1. Cd (0001) on top of W-terminated WC (0001) (tungsten carbide structure): ML-r²SCAN+rVV10 (remark: this method failed a lab check) ideal work of separation (W$_{sep}$) 2.5 J m⁻²
2. body-centered cubic zinc(110) slab: ML-r2SCAN E$_{vac}$ − E$_{F}$ 4.4 eV
3. melt-quenched amorphous Zn$_{25.6}$In$_{13.5}$Mg$_{7.5}$O$_{53.4}$: ML-r2SCAN (remark: a learned potential made the glass) ε(0) 13
4. PtZn(001) slab (P4/n): ML-r2SCAN E$_{vac}$ − E$_{F}$ 4.5 eV
5. CaFe$_{4}$F$_{18}$ (I4/mcm): ML-r²SCAN+U (remark: without LO-TO splitting) top zone-centre optical mode 728 cm⁻¹
6. double-layer WCu$_{2}$Te$_{4}$: ML-r²SCAN+rVV10 (remark: this method failed a lab check) interfacial work of separation 0.34 J m⁻²
7. K$_{4}$Ba$_{3}$MgHg$_{4}$Bi$_{4}$ (P$\bar{1}$): ML-r²SCAN and r²SCAN+rVV10 static dielectric constant κ 21
8. tetragonal BaAu$_{2}$O$_{4}$ (110)/orthorhombic V$_{2}$MoO$_{8}$ (010): ML-r²SCAN+rVV10 with HSE06 band edges VBO (film − the substrate) 0.4 eV
9. a-HfO$_{2}$ with a Co$_{3}$Zr overlayer, interfacial oxygen 4.5 nm⁻²: ML-r2SCAN (remark: a learned potential made the glass) unrelaxed work of adhesion 3.6 J m⁻²
10. Rh (100)/ZrS$_{2}$ monolayer junction: ML-r²SCAN+rVV10 with HSE06 band edges (remark: this method failed a lab check) electron Schottky barrier 0.7 eV
11. MnCd$_{7}$Te$_{8}$ (F$\bar{4}$3m), Te hopping between interstitial positions, path: the easiest: ML-HSE06 on a learned potential's paths activation barrier for hopping 0.3 eV
12. MgSi$_{2}$O$_{5}$ (P2$_{1}$/m), temperature: 300: ML-r2SCAN average lattice thermal conductivity κ$_{L}$ at 300 K without isotope scattering (Boltzmann transport equation, r2SCAN) 6 W/m-K
13. Ca3Al on amorphous HfSiO4: ML-r2SCAN (remark: a learned potential made the glass) unrelaxed work of adhesion 2.7 J m⁻²
14. K$_{7}$LiPb$_{8}$O$_{12}$ (P1): ML-r2SCAN predicted energy gap 1.8 eV
15. FrSbCl$_{4}$F$_{2}$ (P4$_{2}$/m): ML-HSE06 predicted energy gap 3.9 eV
16. amorphous La52Ni44Zn4 oxynitride with 30% N: ML-r²SCAN+rVV10 (remark: a learned potential made the glass) material density 6.1 g/cm3